Machine-learning estimates, not calculations

P4/mmm MnGa (001) deposited on P4_2/mnm TiO2 (101) / ML-predicted r²SCAN+rVV10 (remark: this method failed a lab check: work of separation) / work of separation W_sep: 2.06 J m-2
I4/mcm Hf2Si (001) deposited on Pm-3m Sc3InN (110) / ML-predicted r²SCAN+rVV10 / work of separation W_sep: 2.33 J m-2
Fm-3m K2SnCl6 (110) deposited on Pnma GdScO3 (001) / ML-predicted r²SCAN+rVV10 / work of separation W_sep: 1.15 J m-2
P4/nmm ZrS (001) deposited on P6_3mc ZnS (10-10) / ML-predicted r²SCAN+rVV10 (remark: this method failed a lab check: work of separation) / work of separation W_sep: 0.52 J m-2
Ibam Ba2ZnSb2 (010) deposited on P-42_1m BaSe3 (001) / ML-predicted r²SCAN+rVV10 / work of separation W_sep: 0.82 J m-2
R-3m Ba3As2O8 (0001) deposited on Fd-3m MgAl2O4 (111) / ML-predicted r²SCAN+rVV10 / work of separation W_sep: 2.25 J m-2
Im-3m W (100) deposited on Fm-3m Na2Se (111) / ML-predicted r²SCAN+rVV10 (remark: this method failed a lab check: work of separation) / work of separation W_sep: 0.76 J m-2
R-3m Bi2Te2Se(0001) on P63/mmc Zr2N2S(0001) / ML-predicted r²SCAN+rVV10 / work of separation W_sep: 0.33 J m-2
P42/mnm FeGa3(111) on Cmcm DyCl3(010) / ML-predicted r²SCAN+rVV10 / work of separation W_sep: 0.57 J m-2
R-3 Mo3Te4 (10-11) deposited on Pbcn Mo2C (111) / ML-predicted r²SCAN+rVV10 / work of separation W_sep: 2.32 J m-2
P63/mmc Cr2AlC(10-10) on I-43d Th3P4(110) / ML-predicted r²SCAN+rVV10 (remark: this method failed a lab check: work of separation) / work of separation W_sep: 1.75 J m-2
P63/mmc ScTe(10-13) on P63/mmc Re(10-10) / ML-predicted r²SCAN+rVV10 / work of separation W_sep: 3.01 J m-2
I4/m Ti5Se4 (110) deposited on F-43m InP (110) / ML-predicted r²SCAN+rVV10 (remark: this method failed a lab check: work of separation) / work of separation W_sep: 0.63 J m-2
Fm-3m ErAs (100) deposited on F-43m GaP (100) / ML-predicted r²SCAN+rVV10 (remark: this method failed a lab check: work of separation) / work of separation W_sep: 0.98 J m-2
P2_1/m Nb2Se3 (10-1) deposited on Pm-3n V3Sb (110) / ML-predicted r²SCAN+rVV10 / work of separation W_sep: 2.94 J m-2
Im-3m Na (110) deposited on Pnma Fe3C (010) / ML-predicted r²SCAN+rVV10 / work of separation W_sep: 1.3 J m-2
P6_3/mmc LaSeF (10-12) deposited on P6_3/mmc InSe (0001) / ML-predicted r²SCAN+rVV10 / work of separation W_sep: 0.3 J m-2
I4/m Ti5Se4 (110) deposited on I4/m Ta4N5 (100) / ML-predicted r²SCAN+rVV10 / work of separation W_sep: 1.89 J m-2
P6/mmm ThNi2 (10-10) deposited on P6_3/mcm Ti5Si3 (10-10) / ML-predicted r²SCAN+rVV10 / work of separation W_sep: 4.69 J m-2
Pnma Cr3C (010) deposited on P4_2/mnm GeO2 (110) / ML-predicted r²SCAN+rVV10 (remark: this method failed a lab check: work of separation) / work of separation W_sep: 3 J m-2
P4/mmm FePt (100) deposited on Fd-3m LaPt2 (110) / ML-predicted r²SCAN+rVV10 / work of separation W_sep: 2.99 J m-2
Pm-3m SrHg(100) on I-42m Cu2CdGeSe4(001) / ML-predicted r²SCAN+rVV10 (remark: this method failed a lab check: work of separation) / work of separation W_sep: 2.47 J m-2
P63/mmc WB2(10-12) on P63/mmc MoTe2(0001) / ML-predicted r²SCAN+rVV10 (remark: this method failed a lab check: work of separation) / work of separation W_sep: 0.94 J m-2
C2/m HgCdO2 (11-1) deposited on Cmcm DyCl3 (001) / ML-predicted r²SCAN+rVV10 / work of separation W_sep: 0.33 J m-2
Fm-3m AcH2 (110) deposited on Fd-3m YNi2 (110) / ML-predicted r²SCAN+rVV10 / work of separation W_sep: 1.97 J m-2
Im-3m Fe (110) deposited on I4_1/amd TbVO4 (100) / ML-predicted r²SCAN+rVV10 (remark: this method failed a lab check: work of separation) / work of separation W_sep: 1.43 J m-2
I4/mcm Cr5B3 (101) deposited on Pm-3m MgAg (110) / ML-predicted r²SCAN+rVV10 / work of separation W_sep: 2.92 J m-2
Fd-3m LuIr2 (100) deposited on P4/mbm YB4 (001) / ML-predicted r²SCAN+rVV10 / work of separation W_sep: 4.54 J m-2
I4/mcm Hf2Si (101) deposited on I4/mcm CoSn2 (100) / ML-predicted r²SCAN+rVV10 / work of separation W_sep: 2.43 J m-2
P6_3/mmc CuS (0001) deposited on Fm-3m ZrN (100) / ML-predicted r²SCAN+rVV10 / work of separation W_sep: 2.22 J m-2
Cmcm Pd3Te2(110) on R-3m Ba2NF(01-12) / ML-predicted r²SCAN+rVV10 (remark: this method failed a lab check: work of separation) / work of separation W_sep: 1.15 J m-2
R-3c RhF3 (01-12) deposited on Pnma SrCaSi (001) / ML-predicted r²SCAN+rVV10 / work of separation W_sep: 3.24 J m-2